Estimates, from a fitted model

Columns: ML-estimated volume per atom V₀ [Å³]; ML-estimated highest optical mode frequency [cm-1]; ML-estimated Debye temperature Θ_D [kelvin]; ML-estimated total thermal conductivity [W/(m K)]
BiSe0.94S0.06: 29.1, 190, 155, 0.63
Cu2Ge7O16: 11.63, 970, 462, 5.8
BaMn2P2H2O9: 11.72, 2100, 423, 1.76
Na$_{2}$Ni$_{12}$P$_{7}$: 12.43, 420, 401, 10.6
K$_{6}$H$_{16}$Ru$_{3}$O$_{14}$F$_{6}$: 11.61, 2600, 324, 1.54
Cs$_{2}$GeTe$_{4}$: 41.9, 260, 115, 0.51
VH$_{10}$Br$_{5}$ON$_{2}$: 14.35, 2800, 204, 1.14
Si$_{2}$Sr$_{3}$O$_{7}$: 14.88, 990, 463, 2.41
R3c Sc$_{2}$H$_{6}$Te$_{3}$O$_{12}$: 12.02, 1900, 314, 1.49
Na$_{5}$Ga$_{16}$Pt$_{10}$: 17.30, 270, 254, 25.0
Cs$_{5}$LaGe$_{2}$B$_{12}$O$_{24}$: 15.05, 1500, 310, 1.64
Pbam NiBiSe2Cl: 22.6, 280, 188, 1.04
Cs$_{2}$BeGe$_{3}$Te$_{8}$: 35.7, 450, 136, 0.67
Na3Sb2P5O17: 13.39, 1200, 365, 1.73
Pnma PH$_{6}$N$_{2}$F$_{5}$: 9.37, 2800, 306, 1.26
MnFeF4: 12.68, 510, 409, 3.04
ZnCd$_{2}$V$_{2}$O$_{8}$: 12.52, 890, 376, 2.05
Fe$_{3}$CuS$_{9}$O: 17.54, 580, 371, 3.60
YbIn2Ir: 21.2, 190, 189, 18.3
EuZrBi: 28.7, 160, 174, 4.95
AgYbF4: 13.47, 460, 281, 1.72
Zr$_{2}$Ta$_{3}$Br$_{9}$: 27.1, 290, 153, 1.58
P4/mbm Gd2CdSi2: 21.9, 330, 305, 8.3
PdHgSCl: 22.3, 410, 149, 1.22